Estimated by a model fitted to DFT

{"formula": "tetragonal hafnium orthosilicate (HfSiO₄)", "sg": "I4₁/amd, No. 141", "case": "Ga_O-Feᵢ associate", "xc": "ML-predicted HSE06", "remark": "shallow levels aren't counted", "(7+/8+) charge transition level above the VBM [eV]": 0.87}
{"formula": "gallium(III) nitride (GaN)", "case": "defect pair of interstitial nickel and interstitial vanadium", "xc": "estimated HSE06", "remark": "shallow levels aren't counted", "(3+/4+) charge transition level above the VBM [eV]": 0.22}
{"formula": "4H-silicon carbide", "case": "Hᵢ-Niᵢ associate", "xc": "ML-HSE06", "remark": "shallow levels aren't counted", "(1-/1+) charge transition level above the VBM [eV]": 1.92}
{"formula": "alpha-beryllia", "case": "Fe_Be-N_O associate", "xc": "ML-predicted HSE06", "remark": "shallow levels aren't counted", "(3-/1-) charge transition level above the VBM [eV]": 8.67}
{"formula": "Si2N2O", "sg": "Cmc21", "case": "Mg on Si's site next to Mn on Si's site", "xc": "ML-estimated HSE06", "remark": "shallow levels aren't counted", "(3-/2-) charge transition level above the VBM [eV]": 4.23}
{"formula": "silicon (Si)", "case": "Pd_Si-Coᵢ associate", "xc": "ML-estimated HSE06", "remark": "shallow levels aren't counted", "(1-/0) charge transition level above the VBM [eV]": 0.89}
{"formula": "ferroelectric orthorhombic hafnia", "case": "Lu_Hf-P_Hf associate", "xc": "ML-HSE06", "remark": "shallow levels aren't counted", "(4-/2-) charge transition level above the VBM [eV]": 5.23}
{"formula": "α-quartz germania", "sg": "P3₁21, No. 152", "case": "Si_Ge-Niᵢ associate", "xc": "ML-HSE06", "remark": "shallow levels aren't counted", "(0/1+) charge transition level above the VBM [eV]": 2.83}
{"formula": "monoclinic zirconium dioxide", "case": "Ba_Zr-Hf_Zr associate", "xc": "ML-predicted HSE06", "remark": "shallow levels aren't counted", "(2-/0) charge transition level above the VBM [eV]": 1.59}
{"formula": "InGaZnO4", "sg": "P2/m", "case": "K on Zn's site next to interstitial F, an ordered alloy", "xc": "ML-predicted HSE06", "remark": "shallow levels aren't counted", "(0/1+) charge transition level above the VBM [eV]": 0.45}
{"formula": "θ-aluminum oxide", "case": "Ga_Al-Zn_Al associate", "xc": "surrogate HSE06", "remark": "shallow levels aren't counted", "(0/1+) charge transition level above the VBM [eV]": 0.43}
{"formula": "ZrSiO4", "sg": "I41/amd", "case": "Sn on Zr's site next to interstitial Ni", "xc": "ML-estimated HSE06", "remark": "shallow levels aren't counted", "(1+/2+) charge transition level above the VBM [eV]": 2.38}
{"formula": "gallium(III) arsenide (GaAs)", "case": "Hf_Ga-Li_Ga associate", "xc": "estimated HSE06", "remark": "shallow levels aren't counted", "(1-/0) charge transition level above the VBM [eV]": 0.03}
{"formula": "monoclinic gallium(III) oxide", "case": "N_O-Oᵢ associate", "xc": "surrogate HSE06", "remark": "shallow levels aren't counted", "(1+/2+) charge transition level above the VBM [eV]": 1.83}
{"formula": "fluorite calcium fluoride", "case": "As_F-Be_Ca associate", "xc": "ML-HSE06", "remark": "shallow levels aren't counted", "(2-/1-) charge transition level above the VBM [eV]": 5.86}
{"formula": "C-type scandia", "case": "defect pair of calcium replacing scandium and interstitial vanadium", "xc": "ML-estimated HSE06", "remark": "shallow levels aren't counted", "(1-/0) charge transition level above the VBM [eV]": 4.9}
{"formula": "h-BN", "sg": "P63/mmc", "case": "Sb on B's site next to interstitial H", "xc": "ML-HSE06", "remark": "shallow levels aren't counted", "(1-/0) charge transition level above the VBM [eV]": 4.22}
{"formula": "α-quartz SiO2", "sg": "P3221", "case": "Mg on Si's site next to interstitial Na", "xc": "ML-predicted HSE06", "remark": "shallow levels aren't counted", "(0/1+) charge transition level above the VBM [eV]": 1.46}
{"formula": "hexagonal lanthana", "sg": "P3̄m1, No. 164", "case": "C_La-Si_La associate", "xc": "ML-HSE06", "remark": "shallow levels aren't counted", "(2-/0) charge transition level above the VBM [eV]": 3.99}
{"formula": "cubic yttria", "case": "Be_Y-N_O associate", "xc": "ML-predicted HSE06", "remark": "shallow levels aren't counted", "(2-/1-) charge transition level above the VBM [eV]": 3.07}
{"formula": "aluminum arsenide (AlAs)", "case": "Nb_Al-Si_Al associate", "xc": "ML-predicted HSE06", "remark": "shallow levels aren't counted", "(0/1+) charge transition level above the VBM [eV]": 1.81}
{"formula": "alpha-stannous oxide", "sg": "P4/nmm, No. 129", "case": "Al_Sn-S_O associate", "xc": "surrogate HSE06", "remark": "shallow levels aren't counted", "(1-/0) charge transition level above the VBM [eV]": 0.33}
{"formula": "β-silicon nitride", "case": "Re_Si-Te_N associate", "xc": "ML-predicted HSE06", "remark": "shallow levels aren't counted", "(2+/3+) charge transition level above the VBM [eV]": 0.26}
{"formula": "rutile SnO2", "sg": "P42/mnm", "case": "Mg on Sn's site next to Mg on Sn's site", "xc": "estimated HSE06", "remark": "shallow levels aren't counted", "(4-/3-) charge transition level above the VBM [eV]": 2.66}